Surrogate-model predictions

{"formula": "trigonal Ni2In3 (01-11)/cubic Si (110) junction", "xc": "estimated r²SCAN+rVV10", "remark": "this method failed a lab check: work of separation", "work of separation (WoS) [J m-2]": 2.02}
{"formula": "kagome CoSn (0001)/bcc W (111) junction", "xc": "estimated r²SCAN+rVV10", "work of separation (WoS) [J m-2]": 4.85}
{"formula": "P4/mbm V3B2(110) on Pm-3m Ca3SnO(110)", "xc": "estimated r²SCAN+rVV10", "remark": "this method failed a lab check: work of separation", "work of separation (WoS) [J m-2]": 2}
{"formula": "bcc W (100)/SiC (100) [F-43m] junction", "xc": "estimated r²SCAN+rVV10", "remark": "this method failed a lab check: work of separation", "work of separation (WoS) [J m-2]": 6.16}
{"formula": "pyrochlore Bi2Ru2O7 (111)/hexagonal ZnO (0001)A junction", "xc": "estimated r²SCAN+rVV10", "remark": "this method failed a lab check: work of separation", "work of separation (WoS) [J m-2]": 1.85}
{"formula": "Fm-3m Co2MnSi(110) on I4/mcm Co2B(101)", "xc": "estimated r²SCAN+rVV10", "work of separation (WoS) [J m-2]": 4.2}
{"formula": "cubic HoTl (111)/tetragonal CuMnAs (001) junction", "xc": "estimated r²SCAN+rVV10", "work of separation (WoS) [J m-2]": 2.65}
{"formula": "cubic ZrO2 (111)/palmierite-type Ba3P2O8 (0001) junction", "xc": "estimated r²SCAN+rVV10", "work of separation (WoS) [J m-2]": 0.52}